# Surrogate-model predictions for possibly hypothetical materials

Compound, Method, Remark, n-type Schottky barrier [eV]
P6/mmm ThIr5(0001) on Immm Na2PtO2(011), ML-r²SCAN+rVV10 with HSE06 band edges, this method failed a lab check, 1.9